MgZn3Se4 in P-4m2, V on Mg's site | ML-HSE06 (remark: further charges may be stable) | (+/0) thermodynamic transition level above the valence band edge 1.4 eV
Zn<sub>3</sub>AsP in P2<sub>1</sub>/m, Zn on the P site (ZnP) | ML-r2SCAN+rVV10 with HSE06 band edges (remark: further charges may be stable) | (+/0) thermodynamic transition level above the valence band edge 0.3 eV
Ge<sub>2</sub>SiO<sub>6</sub> in C2/c, Cl-for-O substitution (ClO) | ML-HSE06 (remark: further charges may be stable) | (+/0) thermodynamic transition level above the valence band edge 3.9 eV
Ra<sub>2</sub>Li<sub>3</sub>ZrPO<sub>8</sub> in I4/mmm, O vacancy (VO) | ML-DD-RSH-CAM (remark: further charges may be stable) | (+/0) thermodynamic transition level above the valence band edge 5.0 eV